At the ML-r²SCAN level, a (101̄0)-oriented SrAgCuSiTe₄ surface (space group P3₁, no. 144) shows an ionization potential of 4.86 eV. At the ML-r2SCAN+rVV10 level, amorphous Ta₂O₅–TiO₂–SiO₂ (36.1 mol% Ta₂O₅, 44.9 mol% TiO₂, 19 mol% SiO₂) (remark: a learned potential made the glass) shows a density of 5.82 g/cm³. At the ML-r²SCAN level, Sc₁₇SiP₃Se₁₇ (space group I4/m, no. 87) shows an enthalpy of formation of -1.85 eV per atom. At the ML-HSE level, a V_Cu center in YCu₃Te₃ (space group Pnnm, no. 58) (remark: further charges may be stable) shows an acceptor level (0/-1) above Ev of 0.00 eV. According to an ML model of the study of a defect (r2SCAN, against HSE06's band edges), a Li_Zn center in AgZn₂InS₄ (space group I4̄2m, no. 121) (remark: further charges may be stable) has a ΔEf of the defect at midgap under optimal growth conditions for its formation of 0.14 eV. According to ML-r2SCAN+U, Mg₁₇Ta₂FeCoO₂₄ (space group Cm, no. 8) has a predicted Eg of 1.53 eV. According to ML-r²SCAN, a (001)-oriented Tl₅Ge₂FS₆ surface (space group P1̄, no. 2) has an E_surf of 0.13 J/m2. At the ML-r²SCAN level, crystalline NbTaC2 on amorphous ZrO2 with 2 O/nm² between them (remark: a learned potential made the glass; this method failed a lab check) shows an effective work function of 4.58 eV. At the ML-r2SCANh level, TlTiTaO₅ (space group Pnma, no. 62) shows an electronic part of the relative permittivity (εel) of 4.50. According to ML-HSE06 + spin-orbit coupling, Al0.1875Ga0.8125N/In0.3125Al0.6875N on In0.1875Ga0.8125N(0001) (remark: this method failed a lab check) has a conduction-band edge of the second layer above that of the first layer of -0.26 eV. At the ML-HSE level, Be₂InTaN₄ (space group Pmn2₁, no. 31) shows an electronic part of the relative permittivity (εel) of 5.67. According to ML-r²SCAN, Mg2PtO4 (space group Imma) has an electronic part of the relative permittivity (εel) of 4.39.